Machine-learning estimates, not calculations

ML-predicted HSE06 gives Fe occupying one Al site and a single Zn atom replacing Al on neighbouring sites in α-Al2O3 (space group R-3c) (remark: shallow levels aren't counted) a thermodynamic charge transition level (-2/-3) from the valence band of 7.93 eV.